Estimated by a model fitted to DFT

rock-salt MgO, complex of the O vacancy and an extra, interstitial Cr atom
functional: ML-estimated HSE06
association energy for v_O(+1) + Cr_i(+1) → v_O–Cr_i(+2): 0.72 eV

molybdenite (MoS2) (P63/mmc), missing Mo atom paired with an O atom at an interstitial site
functional: estimated HSE06
remark: shallow levels aren't counted
transition level above valence band (0/-1): 0.4 eV

α-quartz GeO2, one Mg atom in place of a host Ge atom next to the In-on-Ge substitution
functional: surrogate HSE06
remark: shallow levels aren't counted
thermodynamic charge transition level (0/-1) from the valence band: 1.87 eV

hexagonal BN, carbon substituting for boron paired with an extra, interstitial chlorine atom
functional: surrogate HSE06
remark: shallow levels aren't counted
+1/0 level relative to the VBM: 2.03 eV

HfZrO4 (Pc), Al_Zr-Mn_Hf pair, an ordered alloy
functional: ML-estimated HSE06
remark: shallow levels aren't counted
ε(-1/-2) − E_V: 2.11 eV

polar orthorhombic HfO2, Ti_Hf-W_Hf complex
functional: ML-HSE06
binding energy (positive if they attract) (Ti_Hf(-2) + W_Hf(-6) → Ti_Hf–W_Hf(-8)): -1.3 eV

3C-SiC (F-43m), Ti on C's site next to vanadium (V, which isn't a vacancy) on Si's site
functional: ML-HSE06
Eb for neutral pair from neutral constituents (isolated defects minus complex): 0.74 eV

2H-WS2, As in place of one S atom next to Ta replacing a W atom
functional: surrogate HSE06
remark: shallow levels aren't counted
0/-1 level below the conduction band minimum: 1.15 eV

diamond, nearest-neighbour configuration of Sc at a site normally held by C and a vacancy on the C sublattice
functional: ML-HSE06
binding energy (positive if they attract) (Sc_C(0) + v_C(0) → Sc_C–v_C(0)): 8.62 eV

alpha-Al2O3, V_O-Ni_i complex
functional: ML-estimated HSE06
binding energy (positive if they attract) (between neutral defects): 1.32 eV

rhombohedral LaAlO3, Si substituting for Al in the first coordination shell of P occupying one La site
functional: ML-HSE06
binding energy for P_La(-2) + Si_Al(+1) → P_La–Si_Al(-1): 0.48 eV

cubic In2O3, substitutional Al on the In site adjacent to substitutional C on the In site
functional: surrogate HSE06
complex binding energy for total charge +3: 0.47 eV

BeO (P63mc), interstitial Hf atoms, q = +2, wurtzite
functional: ML-predicted r2SCAN
migration barrier: 1.62 eV

fcc Au, Mo_Au with a neighbouring V_Au
functional: ML-estimated r2SCAN
migration barrier: 1.04 eV

zircon, ZrSiO4, first-neighbour pair formed by Ti substituting for Zr and Be occupying one Zr site
functional: ML-HSE06
pair binding energy (Be_Zr(+1) + Ti_Zr(+1) → Be_Zr–Ti_Zr(+2)): 0.13 eV

β-Ga2O3, Ag_Ga-Zr_Ga pair
functional: ML-HSE06
reaction energy gain for Ag_Ga(0) + Zr_Ga(+1) → Ag_Ga–Zr_Ga(+1): 0.17 eV

AlAs (F-43m), Ga in interstitial configuration in charge state 0, zinc-blende
functional: ML-HSE06
migration barrier: 1.34 eV

β-Si3N4, Mg_Si-P_N complex
functional: surrogate HSE06
binding energy (positive if they attract) (between neutral defects): 2.85 eV

bixbyite Y2O3, Na interstitial carrying total charge +1
functional: ML-estimated HSE06
rate-limiting migration barrier: 1.24 eV

hafnon, HfSiO4, As_O-Cl_i complex
functional: ML-predicted HSE06
stabilization energy of the pair in As_O(-1) + Cl_i(+1) → As_O–Cl_i(0): 1.96 eV

monoclinic ZrO2, Sc-on-Zr substitution directly beside interstitial O
functional: ML-HSE06
binding energy (positive if they attract) (Fermi level at the conduction band's bottom): -0.22 eV

zinc-blende GaP, Ni_int with charge +2
functional: ML-estimated r2SCAN
migration enthalpy: 0.81 eV

zinc-blende ZnS, F on S's site next to interstitial Cu
functional: surrogate HSE06
charge-conserving binding energy for F_S(+1) + Cu_i(+1) → F_S–Cu_i(+2): -0.14 eV

sinoite (Si2N2O), substitutional molybdenum on the silicon sublattice paired with a scandium atom occupying a silicon site
functional: estimated HSE06
remark: shallow levels aren't counted
+1/0 ionization level above the VBM: 2.17 eV

crystalline InGaZnO4, with Ga and Zn ordered in rows, Fe_In-Sn_Zn complex
functional: ML-estimated HSE06
remark: shallow levels aren't counted
transition level above valence band (+2/+1): 1.9 eV

diamond cubic Si (Fd-3m), C on Si's site next to interstitial Mn
functional: estimated HSE06
fixed-charge binding energy for C_Si(0) + Mn_i(+1) → C_Si–Mn_i(+1): 0.07 eV

zinc-blende CdTe, nearest-neighbor pair of yttrium substituting for cadmium and chlorine replacing a tellurium atom
functional: ML-estimated HSE06
complex binding energy, Cl_Te(+1) + Y_Cd(+1) → Cl_Te–Y_Cd(+2): -0.14 eV

GaN (P63mc), interstitial Ag diffusion, wurtzite, charge +2
functional: ML-HSE06
migration enthalpy: 0.86 eV

hexagonal La2O3, one Hf atom in place of a host La atom with the Fe_i defect as its nearest neighbour
functional: estimated HSE06
binding energy for all-neutral constituents: 0.58 eV

YF3, S_F-V_F pair, q = -2, orthorhombic
functional: estimated HSE06
long-range migration barrier: 2.21 eV

cubic Sc2O3 (Ia-3), nearest-neighbor pair of Ge at a Sc site and C replacing an O atom
functional: ML-estimated HSE06
remark: shallow levels aren't counted
transition level above valence band (+3/+1): 2.97 eV

germanium, W on the Ge site paired with a Ge vacancy carrying total charge 0
functional: estimated r2SCAN
activation energy for migration: 1.77 eV